{"compound": "Cd2BeS3", "space_group": "Imm2, No. 44", "method": "ML-r2SCAN+rVV10, without spin-orbit coupling, over all directions", "electron effective mass [m_e]": 0.23}
{"compound": "lithium antimonide (Li3Sb)", "space_group": "Fm-3m, No. 225", "method": "ML-r2SCAN+rVV10", "electron effective mass [m_e]": 0.3}
{"compound": "Ba4Li4Np2Al2S13", "space_group": "Pm, No. 6", "method": "ML-DFT (r2SCAN)", "electron effective mass [m_e]": 16}
{"compound": "Mg3ZnO4", "space_group": "Cmmm", "method": "ML-DFT (r2SCAN)", "electron effective mass [m_e]": 0.3}
{"compound": "KIn3Se4", "space_group": "I422", "method": "ML-r2SCAN+rVV10", "electron effective mass [m_e]": 0.4}
{"compound": "CuHgCoF6", "space_group": "C2/c, No. 15", "method": "ML-r2SCAN+U", "electron effective mass [m_e]": 2.7}
{"compound": "CsLuI4", "space_group": "Cmcm, No. 63", "method": "ML-r2SCAN+rVV10", "electron effective mass [m_e]": 1.0}
{"compound": "Sr2AcCrO6", "space_group": "P63/mmc", "method": "ML-DFT (r2SCAN)", "electron effective mass [m_e]": 4}
{"compound": "C5Se4S6O30", "space_group": "P-1, No. 2", "method": "ML-DFT (r2SCAN)", "electron effective mass [m_e]": 10}
{"compound": "C9H25NOPbSi2", "space_group": "P-1, No. 2", "method": "ML-r2SCAN+rVV10", "electron effective mass [m_e]": 1.7}
{"compound": "AcZnPuO6", "space_group": "P312, No. 149", "method": "ML-DFT (r2SCAN)", "electron effective mass [m_e]": 15}
{"compound": "Ag3Y3TiSe8", "space_group": "R-3m", "method": "ML-DFT (r2SCAN)", "electron effective mass [m_e]": 2.1}
{"compound": "CsRb2MnCl5", "space_group": "I4/mcm, No. 140", "method": "ML-r2SCAN+rVV10", "electron effective mass [m_e]": 5}
{"compound": "Zr11VO24", "space_group": "Pmm2, No. 25", "method": "ML-r2SCAN+U", "electron effective mass [m_e]": 8}
{"compound": "ordered Cd1.5Zn3.5Cl8", "space_group": "P21/m, No. 11", "method": "ML-r2SCAN+rVV10", "electron effective mass [m_e]": 0.7}
{"compound": "Li8Mg2BeI2N4", "space_group": "P21/m", "method": "ML-DFT (r2SCAN)", "electron effective mass [m_e]": 0.4}
{"compound": "BeZnCdHgS4", "space_group": "I-42d, No. 122", "method": "ML-r2SCAN+rVV10", "electron effective mass [m_e]": 0.21}
{"compound": "Ag2PdF4", "space_group": "I4/mmm", "method": "ML-DFT (r2SCAN)", "electron effective mass [m_e]": 0.8}
{"compound": "Al2AsP", "space_group": "Pmc21", "method": "ML-r2SCAN+rVV10", "electron effective mass [m_e]": 0.4}
{"compound": "C12H8MnN6O5", "space_group": "P-1, No. 2", "method": "ML-r2SCAN+rVV10", "electron effective mass [m_e]": 6}
{"compound": "Sr4Y2Cu6O13", "space_group": "Pna21", "method": "ML-DFT (r2SCAN)", "electron effective mass [m_e]": 2.1}
{"compound": "Tl2SrUS4", "space_group": "P2/m, No. 10", "method": "ML-r2SCAN+rVV10", "electron effective mass [m_e]": 3}
{"compound": "phenakite-type Be2GeO4", "method": "ML-DFT (r2SCAN)", "electron effective mass [m_e]": 0.5}
{"compound": "Ba4GeSiSe8", "space_group": "Pmc21, No. 26", "method": "ML-r2SCAN+rVV10", "electron effective mass [m_e]": 0.8}